Approximate values from a learned model for possibly hypothetical materials (not first-principles results)

Formula  Space group  Case  Method  Remark  Result
orthorhombic KBaPSe4  Pnma, #62  -  ML-DFT (r2SCAN)  -  bulk modulus 19.8 GPa
Pb5ZrTi4O15  Cmm2  Al on Zr's site, in the growth that favours it most  ML-r2SCAN with HSE06 band edges  further charges may be stable  formation energy with Fermi level in mid gap 0.03 eV
monoclinic Ba8Ra3CaTi8O28  C2/m, #12  -  ML-hybrid DFT (HSE06)  -  electronic permittivity 4.43
glassy tantalum-hafnium-niobium-boron (79 at.% Ta, 8 at.% Hf, 8 at.% Nb and 5 at.% B)  -  -  ML-DFT (r2SCAN)  a learned potential made the glass  formation energy 0.13 eV/atom